Surrogate-model predictions

Within ML-r2SCAN+rVV10, Ir (111) (Fm$\bar{3}$m) on a TaAs (103) (I4$_1$md) substrate is found to have an ideal work of separation of 3.38 J/m².
Within ML-r2SCAN+rVV10, HoHg (111) (Pm$\bar{3}$m) on an YCo$_5$ (11$\bar{2}$1) (P6/mmm) substrate is found to have an ideal work of separation of 3.24 J/m².
Within ML-r2SCAN+rVV10, Fm-3m ThN(111) on P63mc AlN(10-10) (remark: this method failed a lab check: work of separation) is found to have an ideal work of separation of 2.48 J/m².
HfC (100) (Fm$\bar{3}$m) on a La$_2$O$_3$ (0001) (P$\bar{3}$m1) substrate was studied in ML-r2SCAN+rVV10 (remark: this method failed a lab check: work of separation), where its ideal work of separation equals 1.44 J/m².
Within ML-r2SCAN+rVV10, NiSi$_2$ (111) (Fm$\bar{3}$m) on a Zr$_2$Si (101) (I4/mcm) substrate is found to have an ideal work of separation of 3.35 J/m².
Ta$_2$AlC (0001) (P6$_3$/mmc) on a NbAs$_2$ (20$\bar{1}$) (C2/m) substrate was studied in ML-r2SCAN+rVV10, where its ideal work of separation equals 4.18 J/m².
Within ML-r2SCAN+rVV10, Cmcm Fe3Al2Si4(010) on Cmcm Sr2Ta2O7(010) (remark: this method failed a lab check: work of separation) is found to have an ideal work of separation of 1.2 J/m².
Within ML-r2SCAN+rVV10, Sr$_3$SiO$_5$ (101) (P4/ncc) on an Y$_2$GeO$_5$ (10$\bar{1}$) (C2/c) substrate is found to have an ideal work of separation of 1.64 J/m².
Within ML-r2SCAN+rVV10, Fd-3m PrPt2(100) on Fm-3m KI(100) (remark: this method failed a lab check: work of separation) is found to have an ideal work of separation of 0.59 J/m².
Within ML-r2SCAN+rVV10, I4/mcm W2B(001) on I4/mmm Ca2ZnN2(001) (remark: this method failed a lab check: work of separation) is found to have an ideal work of separation of 2.44 J/m².
GaPO$_4$ (10$\bar{1}$0) (P3$_1$21) on a MoS$_2$ (0001) (P6$_3$/mmc) substrate was studied in ML-r2SCAN+rVV10, where its ideal work of separation equals 0.21 J/m².
Within ML-r2SCAN+rVV10, TiN (100) (Fm$\bar{3}$m) on a Nb$_{21}$S$_8$ (110) (I4/m) substrate is found to have an ideal work of separation of 2.63 J/m².
Within ML-r2SCAN+rVV10, VTc (110) (Pm$\bar{3}$m) on a MoC (10$\bar{1}$0) (P$\bar{6}$m2) substrate is found to have an ideal work of separation of 6.09 J/m².
PdCoO2(0001) (R-3m) on BaNiO3(10-10) (P6_3/mmc) was studied in ML-r2SCAN+rVV10 (remark: this method failed a lab check: work of separation), where its ideal work of separation equals 1.79 J/m².
Within ML-r2SCAN+rVV10, ZrRu (110) (Pm$\bar{3}$m) on a RuSb$_2$ (110) (Pnnm) substrate (remark: this method failed a lab check: work of separation) is found to have an ideal work of separation of 2.99 J/m².
CaMg$_2$N$_2$ (0001) (P$\bar{3}$m1) on a Ba$_3$Nb$_2$O$_8$ (0001) (R$\bar{3}$m) substrate was studied in ML-r2SCAN+rVV10, where its ideal work of separation equals 0.59 J/m².